However they are worded, all statements below give machine-learned estimates of the named method's results, not calculations or measurements. Some random noise has been added.

This section concerns the Sc_i defect directly beside Ag at an interstitial site in LaAlO3 (R-3c), whose neutral-pair binding energy (positive when the pair is more stable than its separate neutral parts) in estimated HSE06 is 0.2 eV.
For the relaxed interfacial work of separation of Mg(0001) deposited over 1.22 ML of F on TiN(001) (rock salt structure) (remark: this method has passed no lab check, and failed one on pairs that react), estimated r2SCAN+rVV10 yields about 0.7 J/m².
Note on a pair of adjacent defects in monolayer WSe2 comprising N at a site normally held by Se and the Ta-on-W substitution: binding energy (drop in energy from two distant neutral defects to one neutral pair) with estimated HSE06 is 1.3 eV.
Turning to a complex of one Y atom in place of a host Hf atom and Sc at an interstitial site at nearest-neighbour separation in polar orthorhombic HfO2 (remark: all defects neutral), the estimated HSE06 binding energy amounts to about 5.7 eV.
Estimated r2SCAN puts the segregation energy (energy change on moving the dopant from inside the semiconductor to its most stable interface site) for a single Li interstitial at the Zr3In (relaxed from COD 1539279)/Si(001) interface (remark: an idealized interface) at about -0.7 eV.
